Estimated by a model fitted to DFT

Q: What does surrogate r²SCAN+rVV10 give for Fm-3m Pd(100) on I4/mmm Pt2Si(112)?
A: The interface separation energy is 3.7 J m⁻².

Task: estimate the surrogate r²SCAN+rVV10 result for cubic Co2MnSi(110) on TiO2(101) (P4_2/mnm) (remark: this method failed a lab check: work of separation).
Answer: interface separation energy 1.2 J m⁻²

Q: What does surrogate r²SCAN+rVV10 give for cubic PrMg(110) on orthorhombic LaScO3(001) (remark: this method failed a lab check: work of separation)?
A: The interface separation energy is 1.8 J m⁻².

Q: What does surrogate r²SCAN+rVV10 give for cubic Rh(111) on orthorhombic K2PtS2(011) (remark: this method failed a lab check: work of separation)?
A: The interface separation energy is 1.2 J m⁻².

Task: estimate the surrogate r²SCAN+rVV10 result for Pnnm FeAs2(010) on I41/amd TiO2(101).
Answer: interface separation energy 0.5 J m⁻²

Q: What does surrogate r²SCAN+rVV10 give for cubic ZrN(100) on orthorhombic AlInN2(010) [wurtzite (10-10)] (remark: this method failed a lab check: work of separation)?
A: The interface separation energy is 2.2 J m⁻².

Q: What does surrogate r²SCAN+rVV10 give for P4/mbm Nb3Si2(100) on Pm-3m HoMg(100)?
A: The interface separation energy is 3.1 J m⁻².

Q: What does surrogate r²SCAN+rVV10 give for tetragonal IrO2(110) on tetragonal MnPd(001)?
A: The interface separation energy is 4 J m⁻².

Q: What does surrogate r²SCAN+rVV10 give for tetragonal TaO2(110) on orthorhombic MgTe2O5(010) (remark: this method failed a lab check: work of separation)?
A: The interface separation energy is 1.5 J m⁻².

Task: estimate the surrogate r²SCAN+rVV10 result for I4122 CdAs2(100) on R-3m KDyS2(0001).
Answer: interface separation energy 0.6 J m⁻²

Task: estimate the surrogate r²SCAN+rVV10 result for hexagonal Co(10-10) on tetragonal Mo5Si3(100).
Answer: interface separation energy 4.2 J m⁻²

Q: What does surrogate r²SCAN+rVV10 give for hexagonal Ti2AlN(0001) on orthorhombic CaAg(001)?
A: The interface separation energy is 2.4 J m⁻².

Task: estimate the surrogate r²SCAN+rVV10 result for hexagonal BaAg5(10-10) on hexagonal WC(10-11).
Answer: interface separation energy 2.2 J m⁻²

Task: estimate the surrogate r²SCAN+rVV10 result for cubic AcH2(110) on cubic CdSe(100) (remark: this method failed a lab check: work of separation).
Answer: interface separation energy 1.5 J m⁻²

Q: What does surrogate r²SCAN+rVV10 give for tetragonal TiAl(101) on orthorhombic GeSe(100) (remark: this method failed a lab check: work of separation)?
A: The interface separation energy is 1.6 J m⁻².

Q: What does surrogate r²SCAN+rVV10 give for hexagonal YSi2(11-20) on tetragonal CuInSe2(101) (remark: this method failed a lab check: work of separation)?
A: The interface separation energy is 0.8 J m⁻².

Task: estimate the surrogate r²SCAN+rVV10 result for Fm-3m RbBr(100) on Pnnm OsSb2(101).
Answer: interface separation energy 0.4 J m⁻²

Task: estimate the surrogate r²SCAN+rVV10 result for tetragonal V3B2(100) on tetragonal NbP(001).
Answer: interface separation energy 4.9 J m⁻²

Task: estimate the surrogate r²SCAN+rVV10 result for monoclinic Co2Al9(001) on hexagonal BaAgP(10-10) (remark: this method failed a lab check: work of separation).
Answer: interface separation energy 1.5 J m⁻²

Task: estimate the surrogate r²SCAN+rVV10 result for P63/mmc Os(0001) on I41/a CaZnF4(001) (remark: this method failed a lab check: work of separation).
Answer: interface separation energy 0.9 J m⁻²

Q: What does surrogate r²SCAN+rVV10 give for hexagonal Y5Si3(10-10) on tetragonal In(101)?
A: The interface separation energy is 2.2 J m⁻².

Task: estimate the surrogate r²SCAN+rVV10 result for cubic SmRh(100) on rhombohedral Bi2Se3(0001) (remark: this method failed a lab check: work of separation).
Answer: interface separation energy 2.3 J m⁻²

Q: What does surrogate r²SCAN+rVV10 give for P63/mmc Re(10-11) on I-4 Ni3P(110)?
A: The interface separation energy is 4 J m⁻².

Task: estimate the surrogate r²SCAN+rVV10 result for TiSi2(001) (Fddd) on orthorhombic CaZrO3(010) (remark: this method failed a lab check: work of separation).
Answer: interface separation energy 1.5 J m⁻²